Surrogate-model predictions

Calculations on the TiAl (110) (P4/mmm)/Pt2Si (100) (I4/mmm) interface with ML-predicted r²SCAN+rVV10 yield a work of interfacial separation of 3.66 J m⁻². Calculations on the Ac (110) (Fm-3m)/MoO2 (010) (P2_1/c) interface with ML-predicted r²SCAN+rVV10 yield a work of interfacial separation of 2.37 J m⁻².